Surrogate-model predictions

Calculations on Ga_Zr + V_Zr complex in rock-salt ZrN with ML-estimated r2SCAN yield a migration energy of 3.66 eV.
With surrogate r2SCAN, we obtain for Lu(i) in charge state +1 in HfO2 (polar orthorhombic) an activation energy for migration of 2.29 eV.
Calculations on Sb in interstitial configuration in charge state -1 in ZnTe (F-43m) (zinc-blende) with ML-r2SCAN yield a migration barrier of 0.71 eV.
With ML-estimated HSE06, we obtain for P_int, q = +3 in Y2O3 (Ia-3) (bixbyite) an energy barrier for diffusion (excluding formation) of 1.78 eV.
Calculations on interstitial molybdenum diffusion in SnO2 (P42/mnm) (rutile, charge +4) with surrogate r2SCAN yield a long-range migration barrier of 1.44 eV.
Calculations on S on interstitial sites carrying total charge 0 in ZrO2 (P21/c) (monoclinic) with ML-estimated r2SCAN yield a hopping barrier for long-range diffusion of 1.74 eV.
With ML-estimated r2SCAN, we obtain for Hf on Ca moving with a neighbouring V_Ca in charge state -2 in CaF2 (fluorite-type) a kinetic barrier to long-range diffusion of 2.42 eV.
With surrogate r2SCAN, we obtain for diffusing B interstitials in the -1 charge state in GeO2 (α-quartz) an activation energy for migration of 2.12 eV.